# Learned estimates of DFT results for possibly hypothetical materials (not first-principles results)

PtS2(0001)/MgB4(100) by ML-r2SCAN+rVV10 (remark: this method failed a lab check) → interface separation energy 0.63 J/m2
Pm-3m TiIr3(100) on Pnma CaPbO3(101), fit 3 by ML-r2SCAN+rVV10 (remark: this method failed a lab check) → interface separation energy 4.10 J/m2
Pt2Te3(0001)/SnO2(110), lattice match 2 by ML-r2SCAN+rVV10 (remark: this method failed a lab check) → interface separation energy 0.50 J/m2
P63/mmc Ta2GaC(0001) on I41/amd YVO4(100) by ML-r2SCAN+rVV10 (remark: this method failed a lab check) → interface separation energy 2.19 J/m2